Approximate values from a learned model for possibly hypothetical materials

| Formula | Symmetry | Method | Remark | Result |
|---|---|---|---|---|
| MgTi5Rh6 | Immm | ML-r²SCAN | - | plasma frequency 3.3 eV |
| Au(111)/HfSi(111) stack | - | ML-r2SCAN+rVV10 | this method failed a lab check | work of separation 2.7 J/m² |